Surrogate-model predictions

ML-r²SCAN+rVV10 run on tetragonal InGaP2(112) [zincblende (110)] covered by monoclinic Nb2Se(100) (remark: this method failed a lab check: work of separation) finished: work of separation = 1.26 J m⁻²
ML-r²SCAN+rVV10 run on Pm-3m VRh3(111) on Fm-3m PtIn2(110) finished: work of separation = 3.07 J m⁻²
ML-r²SCAN+rVV10 run on Im-3m K(110) on Pca21 ZrO2(110) (remark: this method failed a lab check: work of separation) finished: work of separation = 0.67 J m⁻²
ML-r²SCAN+rVV10 run on orthorhombic PtF4(010) covered by monoclinic MoO2(010) (remark: this method failed a lab check: work of separation) finished: work of separation = 1.7 J m⁻²
ML-r²SCAN+rVV10 run on Na(110)/Sr-terminated SrMoO3(001) (remark: this method has passed no lab check, and failed one on pairs that react) finished: work of separation = 0.55 J m⁻²
ML-r²SCAN+rVV10 run on hexagonal YSi2(11-20) covered by trigonal Ta2C(10-10) finished: work of separation = 3.73 J m⁻²
ML-r²SCAN+rVV10 run on monoclinic CoGe(110) covered by tetragonal Ni2B(110) finished: work of separation = 3.58 J m⁻²
ML-r²SCAN+rVV10 run on tetragonal CoSn2(100) covered by monoclinic MoO2(10-1) finished: work of separation = 0.81 J m⁻²
ML-r²SCAN+rVV10 run on P21/c NdSe2(100) on Fm-3m Li2O(111) finished: work of separation = 0.41 J m⁻²
ML-r²SCAN+rVV10 run on Pm-3n Mo3Ga(110) on R-3m RbTmS2(0001) (remark: this method failed a lab check: work of separation) finished: work of separation = 0.5 J m⁻²
ML-r²SCAN+rVV10 run on orthorhombic NiSi(111) covered by tetragonal Ni3P(100) finished: work of separation = 3.66 J m⁻²
ML-r²SCAN+rVV10 run on trigonal SiO2(10-10) covered by cubic NbIr3(111) (remark: this method failed a lab check: work of separation) finished: work of separation = 3.05 J m⁻²
ML-r²SCAN+rVV10 run on hexagonal Ti2AlN(0001) covered by cubic ZrMo2(110) finished: work of separation = 4.31 J m⁻²
ML-r²SCAN+rVV10 run on cubic Co2MnGe(100) covered by monoclinic MoO2(010) finished: work of separation = 2.39 J m⁻²
ML-r²SCAN+rVV10 run on P63/mmc Hf(0001) on R3m InSe(0001) (remark: this method failed a lab check: work of separation) finished: work of separation = 1.79 J m⁻²
ML-r²SCAN+rVV10 run on monoclinic Ni3Sn4(001) covered by hexagonal Zr5Al3C(10-10) finished: work of separation = 2.92 J m⁻²